MgSc2CdAs6Se14 (Pc), (100) surface, from the bulk band edges
functional: ML-r2SCAN+rVV10
ionization potential: 5.42 eV

PrBi2O4Cl (P-43n)
functional: ML-HSE06
ε_inf: 4.94

MgRu₂C₂ (Fddd)
functional: ML-r2SCAN, quasi-harmonic to first order
mean linear thermal expansion coefficient at room temperature from r2SCAN: 5.5 ppm/K

body-centered cubic molybdenum, dilute Ge solute
functional: ML-r2SCAN
solution energy referenced to the solute's elemental chemical potential: -0.04 eV

CuLaS₂ (P3m1), copper self-interstitial
functional: ML-HSE06
remark: further charges may be stable
(+/0) level relative to the valence band maximum: 2.25 eV

LiGaRh4O8 (F-43m)
functional: ML-HSE06
ε_inf: 5.50

Sc₅Co (Cmmm), (131) facet
functional: ML-r2SCAN
E_surf: 1.23 J m-2

KAu₂As (I-42d)
functional: ML-r2SCAN+rVV10
predicted energy band gap: 0.50 eV

Mo₂B (211) covered by CuAu (001)
functional: ML-r2SCAN+rVV10
remark: this method failed a lab check
work of interfacial separation: 4.11 J m-2

NH₄Ga(NH₃)F₄ (C2/m)
functional: ML-r2SCAN+rVV10
electron effective mass: 0.53 m_0

AlTe (C2/m)
functional: ML-r2SCAN
valence-band hole effective mass: 0.62 m_0

Nd₂CdTe₄ (P-4n2)
functional: ML-r2SCAN+rVV10
G: 22.5 GPa